Surrogate-model predictions for possibly hypothetical materials (not simulated directly).

When the (111) surface of FeMo3 (space group I4/mmm) is calculated with ML-r2SCAN, the E_surf is 3.1 J/m^2.
We ran ML-r2SCAN on a (010) slab of Zn6Lu8Sr9S9O18 (space group Cmc21) and found that its E_surf is 0.9 J/m^2.
When a (0001) slab of Al2Hf (space group P63/mmc) is calculated with ML-r2SCAN, the E_surf is 1.8 J/m^2.
When the (221) surface of Zr3SnC (space group Pm-3m) is calculated with ML-r2SCAN, the E_surf is 1.7 J/m^2.
We ran ML-r2SCAN on a (10-14) slab of WZn3O5 (space group P-62c) and found that its E_surf is 0.8 J/m^2.
When a (210) slab of CNO (space group Pmmn) is calculated with ML-r2SCAN, the E_surf is 0.0 J/m^2.
We ran ML-r2SCAN on a (310) slab of SrSc2GeO6 (space group Cmc21) and found that its E_surf is 1.1 J/m^2.
When the (12-30) surface of LaBr3 (space group P63/m) is calculated with ML-r2SCAN+rVV10, the E_surf is 0.3 J/m^2.
We ran ML-r2SCAN on a (021) slab of RaSbO2At (space group Cmcm) and found that its E_surf is 0.4 J/m^2.
When a (0001) slab of Nb3C2H (space group R3m) is calculated with ML-r2SCAN, the E_surf is 1.7 J/m^2.
When a (100) slab of Ni4Ti3Sb4 (space group I-42m) is calculated with ML-r2SCAN, the E_surf is 1.6 J/m^2.
When the (10-10) surface of WB2C2 (space group P-6m2) is calculated with ML-r2SCAN, the E_surf is 3.3 J/m^2.